Crystal & Theory & Remark & Hole barrier from the first layer into the second [eV] \\
\hline
Al0.6875Ga0.3125As0.5P0.5/GaAs0.9375Sb0.0625 on GaAs(110) & ML-HSE06 + SOC & this method failed a lab check & -0.69 \\
junction between GaSb and AlAs0.5625Sb0.4375, (001) orientation, at the in-plane lattice constant of Al0.875Ga0.125Sb & ML-HSE06 + SOC & this method failed a lab check & 0.57 \\
junction between GaAs and Si0.03125Ge0.96875, (001) orientation, at the in-plane lattice constant of InP & ML-HSE06 + SOC & this method failed a lab check & -0.47 \\
junction between In0.6875Al0.3125P and In0.5625Al0.4375As, (001) orientation, at the in-plane lattice constant of GaSb & ML-HSE06 + SOC & this method failed a lab check & -0.18 \\
junction between In0.1875Ga0.8125As0.5625P0.4375 and AlAs, (110) orientation, at the in-plane lattice constant of GaAs0.375P0.625 & ML-HSE06 + SOC & this method failed a lab check & 0.40 \\
junction between In0.1875Al0.8125As0.875Sb0.125 and CdS0.6875Te0.3125, (110) orientation, at the in-plane lattice constant of InP & ML-HSE06 + SOC & this method failed a lab check & 0.39 \\
junction between In0.125Al0.1875Ga0.6875As and Al0.25Ga0.75P0.1875Sb0.8125, (001) orientation, at the in-plane lattice constant of InP & ML-HSE06 + SOC & this method failed a lab check & -0.50 \\
junction between In0.25Ga0.75Sb and In0.75Al0.25As0.75Sb0.25, (001) orientation, at the in-plane lattice constant of GaSb & ML-HSE06 + SOC & this method failed a lab check & 0.56 \\
Si0.96875Ge0.03125/In0.25Al0.75As0.5625P0.4375 on In0.875Ga0.125P(001) & ML-HSE06 + SOC & this method failed a lab check & 0.47 \\
junction between GaP and Al0.3125Ga0.6875P, (001) orientation, at the in-plane lattice constant of GaAs0.125P0.875 & ML-HSE06 + SOC & this method failed a lab check & 0.20 \\
junction between Al0.4375Ga0.5625As and Hg0.0625Mg0.9375S, (110) orientation, at the in-plane lattice constant of GaAs & ML-HSE06 + SOC & this method failed a lab check & 2.17 \\
junction between CdS0.25Te0.75 and HgTe, (001) orientation, at the in-plane lattice constant of CdTe & ML-HSE06 + SOC & this method failed a lab check & -0.47 \\
junction between ZnSe and In0.375Al0.25Ga0.375As0.5625P0.4375, (110) orientation, at the in-plane lattice constant of Ge & ML-HSE06 + SOC & this method failed a lab check & -0.74 \\
GaAs0.9375P0.0625/In0.0625Ga0.9375As on GaP(001) & ML-HSE06 + SOC & this method failed a lab check & -0.07 \\
junction between Si0.5Ge0.5 and Ge0.96875Sn0.03125, (001) orientation, at the in-plane lattice constant of Ge & ML-HSE06 + SOC & this method failed a lab check & -0.36 \\
junction between In0.4375Ga0.5625As and In0.3125Al0.6875As, (001) orientation, at the in-plane lattice constant of GaAs0.375Sb0.625 & ML-HSE06 + SOC & this method failed a lab check & 0.30 \\